At the ML-r²SCAN+rVV10 level, a stack of two TaTe4Cl monolayers (remark: this method failed a lab check) shows a work of separation of 0.31 J/m².
According to ML-r²SCAN+rVV10, a stack of two YSe3 monolayers (remark: this method failed a lab check) has a work of separation of 0.37 J/m².
According to ML-r²SCAN+rVV10, a stack of two VOI2 monolayers (remark: this method failed a lab check) has a work of separation of 0.26 J/m².
According to ML-r²SCAN+rVV10, a stack of two Hf2PTe2 monolayers (remark: this method failed a lab check) has a work of separation of 0.36 J/m².
At the ML-r²SCAN+rVV10 level, a stack of two MnSb2Te4 monolayers (remark: this method failed a lab check) shows a work of separation of 0.31 J/m².
According to ML-r²SCAN+rVV10, bilayer AgNH3I (remark: this method failed a lab check) has a work of separation of 0.30 J/m².
At the ML-r²SCAN+rVV10 level, two-layer tantalum (remark: this method failed a lab check) shows a work of separation of 0.40 J/m².
According to ML-r²SCAN+rVV10, bilayer VS3 (remark: this method failed a lab check) has a work of separation of 0.34 J/m².
At the ML-r²SCAN+rVV10 level, a stack of two MoCoBrO6 monolayers (remark: this method failed a lab check) shows a work of separation of 0.46 J/m².
At the ML-r²SCAN+rVV10 level, bilayer NaBr(H2O)2 (remark: this method failed a lab check) shows a work of separation of 0.39 J/m².
According to ML-r²SCAN+rVV10, a stack of two HfO2 monolayers (remark: this method failed a lab check) has a work of separation of 0.43 J/m².
At the ML-r²SCAN+rVV10 level, a stack of two LuBiTe3 monolayers (remark: this method failed a lab check) shows a work of separation of 0.28 J/m².
According to ML-r²SCAN+rVV10, a stack of two ScLiP2Se6 monolayers (remark: this method failed a lab check) has a work of separation of 0.24 J/m².
At the ML-r²SCAN+rVV10 level, a stack of two CuC3NH4I monolayers (remark: this method failed a lab check) shows a work of separation of 0.22 J/m².
According to ML-r²SCAN+rVV10, a stack of two CuCSO3F3 monolayers (remark: this method failed a lab check) has a work of separation of 0.15 J/m².
At the ML-r²SCAN+rVV10 level, a stack of two MnSe monolayers (remark: this method failed a lab check) shows a work of separation of 0.35 J/m².